Calculated results with some random noise added

rutile GeO2, nearest-neighbor pair of the O vacancy and an Al_Ge substitution by approximate HSE06 => transition level above valence band (+1/-1) 2.77 eV
theta-Al2O3, complex of N replacing an O atom and a vacancy on the O site by approximate HSE06 => transition level above valence band (+1/-1) 3.99 eV
monoclinic ZrO2, Ge_Zr-V_Zr pair by approximate HSE06 (remark: Ge_Zr–v_Zr(-6) may not be converged; v_Zr can rearrange into a lower defect) => pair binding energy for a Fermi level at the conduction band's bottom -0.58 eV
BAs, -1 state of interstitial P atoms, zinc-blende by approximate r2SCAN => migration enthalpy (in all three dimensions) 1.48 eV
zinc-blende GaAs, Se on As's site next to Te on As's site by approximate HSE06 => binding energy of the pair in charge state +2 -0.26 eV
monoclinic HfO2, first-neighbour pair formed by substitutional Y on the Hf site and substitutional La on the Hf site by approximate HSE06 (remark: the host may rearrange around La_Hf–Y_Hf(0)) => E_B (neutral) 0.93 eV
hexagonal La2O3, complex of a N_O substitution and Sr at a La site by approximate HSE06 (remark: N_O–Sr_La(+6) may not be converged; the host may rearrange around N_O(+7); N_O(+7) may not be converged) => binding energy of the complex formed via N_O(+7) + Sr_La(-1) → N_O–Sr_La(+6) 1.13 eV
bixbyite In2O3 (space group Ia-3), W on In's site next to Zr on In's site by approximate HSE06 => binding energy (positive if they attract) (between neutral defects) -0.63 eV
In0.5Ga0.5As, with In and Ga in alternate (001) planes (the real alloy is mostly random), empty In lattice site and the As monovacancy side by side by approximate HSE06 (remark: v_In can rearrange into a lower defect) => binding energy for v_As(+1) + v_In(0) → v_As–v_In(+1) 1.56 eV
wurtzite AlN (space group P63mc), nearest-neighbour pair of a single Mg atom replacing Al and Mg at a site normally held by Al by approximate HSE06 => energy gain upon Mg_Al(-1) + Mg_Al(0) → Mg_Al–Mg_Al(-1) 0.02 eV
MgO, As on interstitial sites [-1], rock-salt by approximate HSE06 => migration barrier (in all three dimensions) 0.87 eV
germanium, carbon atom occupying a germanium site next to nitrogen in place of one germanium atom by approximate HSE06 => transition level above valence band (-2/-3) 0.96 eV
diamond, S_C-V_C complex by approximate HSE06 => (0/-1) level measured from the valence band maximum 3.78 eV
bulk 2H-MoS2, Se substituting for S next to Ta substituting for Mo by approximate HSE06 => binding energy (positive if they attract) (between neutral defects) -0.61 eV
HfSiO4, Pd in interstitial configuration, q = 0, zircon-type by approximate HSE06 => migration energy (along [0 0 1]) 0.47 eV
4H-SiC, nearest-neighbour pair of the N_C substitutional defect and the As-on-Si substitution by approximate HSE06 => transition level below conduction band (+2/+1) 1.13 eV